Cu0.61Ta0.36Co0.03 glass was studied in ML-r²SCAN (remark: a learned potential made the glass), where its formation energy equals 0.16 eV/atom.
Pd0.53Ni0.47 glass was studied in ML-r²SCAN (remark: a learned potential made the glass), where its formation energy equals 0.16 eV/atom.
amorphous Al89La6Ga5 oxide was studied in ML-r²SCAN+rVV10 (remark: a learned potential made the glass), where its formation energy equals -3.21 eV/atom.
Within ML-r²SCAN+rVV10, amorphous Si85Sb8Ni7 oxide (remark: a learned potential made the glass) is found to have a formation energy of -2.80 eV/atom.